Estimates, from a fitted model

ML-estimated highest zone-centre phonon frequency of La$_3$Gd$_3$Nb$_4$O$_{19}$ at 300 K: 101 meV
Na$_2$Mn$_3$CuO$_8$ -> ML-estimated highest phonon frequency: 779 cm⁻¹